Provenance: each value below was estimated by a machine-learned model emulating the named method, and none was calculated or measured. Some random noise has been added.

Modelling C49-type TiSi2(001) coated with Al(001), with a sheet density of 3.2e14 B atoms per cm² at the boundary (remark: not checked against measurements) with estimated r2SCAN, one finds that the impurity-modified work of separation is 1.88 J/m2.
Question: For the interface between Al(111) and HfO2(101) (tetragonal zirconia structure) containing an amount of Al equivalent to 0.43 ML (remark: not checked against measurements), what is the relaxed adhesion energy (work per area to split the interface, minimized over which surface keeps the impurity) in estimated r2SCAN? Answer: 1.4 J/m².
Result for a layer of Cr(110) on a substrate of Y2SiO5(001) (X2 oxyorthosilicate structure) with 2.1 atoms of F per square nanometre sandwiched between them (remark: this method failed a lab check: a work of adhesion's change between two substrates), estimated r2SCAN+rVV10 level, relaxed interfacial work of separation: about 1.4 J/m².
With the estimated r2SCAN+rVV10 functional, the relaxed separation energy per unit area for Os(0001) deposited over 1/2 ML of Cl on Pd2Si(11-21) (Fe2P structure) (remark: this method has passed no lab check, and failed one on pairs that react) works out to about 0.7 J/m².
For an overlayer of AgMg(110) on LaScO3(100) (orthorhombic perovskite structure) with 8.7e14 atoms/cm² of Si at the buried interface (remark: this method failed a lab check: a work of adhesion's change between two substrates), the relaxed work of separation at the estimated r2SCAN+rVV10 level of theory is 1.30 J/m².
The table lists the estimated r2SCAN relaxed work of separation for fluorite-type ThO2(110) covered first with Mn at 0.50 monolayer coverage and then with Ga(010) (remark: not checked against measurements) as 0.5 J/m².
Note on Mg(0001)/rock salt-type NbC(001) with a sheet density of 7.3e14 Cl atoms per cm² between film and substrate (remark: this method has passed no lab check, and failed one on pairs that react): work of separation with estimated r2SCAN+rVV10 is 0.6 J/m².
The estimated r2SCAN number for the work of separation of an interface holding 4.8 atoms of C per square nanometre between NiAl(110) and ε-TaN-type TaN(11-20) (remark: not checked against measurements) is 1.50 J/m².
Estimated r2SCAN work of adhesion (energy per area to part the interface into relaxed surfaces, leaving the impurity where the energy is lower) for RuAl(110) on ReB2(10-10) (rhenium diboride structure) with Si at an areal density of 4.6 nm^-2 between them (remark: not checked against measurements): 2.8 J/m2.
Evaluating the relaxed separation work for SiO2(101) (α-cristobalite structure) covered first with 6.5 atoms/nm² of O and then with Pt(001) (remark: this method failed a lab check: a work of adhesion's change between two substrates) with estimated r2SCAN+rVV10 gives 0.40 J/m2.
With the estimated r2SCAN+rVV10 functional, the work of separation (relaxed, with the impurity staying on whichever surface gives the lower energy) for the Cu(111)/MgGa2O4(001) (spinel structure) stack with 4.3 atoms of S per square nanometre between the layers (remark: this method failed a lab check: a work of adhesion's change between two substrates) works out to 0.36 J/m2.
